Estimated by a model fitted to DFT

rutile-structured germanium dioxide (110) covered by calcium(001)
functional: ML-predicted r2SCAN+rVV10
remark: this method failed a lab check: a work of adhesion's change between two substrates
interface separation energy: 2.59 J m-2

Cu3Au(100)/Pd3S(110) interface
functional: ML-predicted r2SCAN+rVV10
work of separation per unit area: 3.01 J m-2

vanadium phosphide (10-10)/SrMg(110) interface
functional: ML-predicted r2SCAN+rVV10
work of separation per unit area: 1.94 J m-2

AuZn(100)/CaAg(001) interface
functional: ML-predicted r2SCAN+rVV10
work of separation per unit area: 2.31 J m-2

copper(111)/cesium(110) interface
functional: ML-predicted r2SCAN+rVV10
work of separation per unit area: 0.99 J m-2

sodium fluoride (100)/CuRhO2(10-14) interface
functional: ML-predicted r2SCAN+rVV10
work of separation per unit area: 0.34 J m-2

titanium monosilicide (110)/LaSb5O12(10-14) interface
functional: ML-predicted r2SCAN+rVV10
remark: this method failed a lab check: work of separation
work of separation per unit area: 2.44 J m-2

potassium nitrate (11-20)/scandium(III) sulfide (001) interface
functional: ML-predicted r2SCAN+rVV10
work of separation per unit area: 0.66 J m-2

Mn3Ga(001)/strontium hydride (001) interface
functional: ML-predicted r2SCAN+rVV10
remark: this method failed a lab check: work of separation
work of separation per unit area: 1.24 J m-2

discandium carbide (01-11)/tungsten diselenide (0001) interface
functional: ML-predicted r2SCAN+rVV10
remark: this method failed a lab check: work of separation
work of separation per unit area: 0.8 J m-2

gallium nitride (11−20) covered by molybdenum(110)
functional: ML-predicted r2SCAN+rVV10
remark: this method failed its lab check
interface separation energy: 2.97 J m-2

YGa2(10-11)/palladium monogermanide (111) interface
functional: ML-predicted r2SCAN+rVV10
work of separation per unit area: 2.31 J m-2

Cmcm Hf3AlN(001) on F-43m SiC(110)
functional: ML-predicted r2SCAN+rVV10
remark: this method failed a lab check: work of separation
work of separation per unit area: 3.5 J m-2

Fd-3m NdMg2(110) on Fm-3m TiN(100)
functional: ML-predicted r2SCAN+rVV10
work of separation per unit area: 1.61 J m-2

Pmn21 Cu3PSe4(010) on I41/a CaWO4(101)
functional: ML-predicted r2SCAN+rVV10
work of separation per unit area: 0.45 J m-2

niobium arsenide (103)/NbRu(111) interface
functional: ML-predicted r2SCAN+rVV10
work of separation per unit area: 3.44 J m-2

α-silicon nitride-structured silicon nitride (10−10) covered by cobalt(0001)
functional: ML-predicted r2SCAN+rVV10
remark: this method failed its lab check
interface separation energy: 2.48 J m-2

tungsten diphosphide (021)/tantalum digermanide (10-11) interface
functional: ML-predicted r2SCAN+rVV10
work of separation per unit area: 2.06 J m-2

Sr3As4(110)/silicon diselenide (010) interface
functional: ML-predicted r2SCAN+rVV10
work of separation per unit area: 0.39 J m-2

aluminum(110)/RbErO2(0001) interface
functional: ML-predicted r2SCAN+rVV10
remark: this method failed a lab check: work of separation
work of separation per unit area: 0.28 J m-2

Pm-3n Mo3Ge(110) on P42/nmc HfO2(001)
functional: ML-predicted r2SCAN+rVV10
remark: this method failed a lab check: work of separation
work of separation per unit area: 2.05 J m-2

CuMnAs(001)/dititanium oxide (10-10) interface
functional: ML-predicted r2SCAN+rVV10
work of separation per unit area: 3.82 J m-2

Cu3Sn(001)/calcium(100) interface
functional: ML-predicted r2SCAN+rVV10
work of separation per unit area: 1.74 J m-2

SrPd5(10-10)/magnesium silicon arsenide (110) interface
functional: ML-predicted r2SCAN+rVV10
remark: this method failed a lab check: work of separation
work of separation per unit area: 2.88 J m-2

cubic lanthanum aluminate (110)/calcium orthogermanate (010) interface
functional: ML-predicted r2SCAN+rVV10
work of separation per unit area: 1.64 J m-2

CaTi2O4(001)/sodium(111) interface
functional: ML-predicted r2SCAN+rVV10
work of separation per unit area: 0.65 J m-2

Pm-3m TmTl(110) on Pca21 ZrO2(210)
functional: ML-predicted r2SCAN+rVV10
remark: this method failed a lab check: work of separation
work of separation per unit area: 1.89 J m-2

dizirconium silicide (101)/LaNi2(100) interface
functional: ML-predicted r2SCAN+rVV10
work of separation per unit area: 3.08 J m-2

silver(111)/neodymium hexaboride (111) interface
functional: ML-predicted r2SCAN+rVV10
work of separation per unit area: 1.55 J m-2

hexagonal carbon(0001)/copper(I) chloride (111)A interface
functional: ML-predicted r2SCAN+rVV10
remark: this method failed a lab check: work of separation
work of separation per unit area: 0.23 J m-2

body-centered cubic tungsten(111)/holmium(10-10) interface
functional: ML-predicted r2SCAN+rVV10
work of separation per unit area: 3.86 J m-2

Zr2Ni(110)/cuprous oxide (111) interface
functional: ML-predicted r2SCAN+rVV10
remark: this method failed a lab check: work of separation
work of separation per unit area: 4.02 J m-2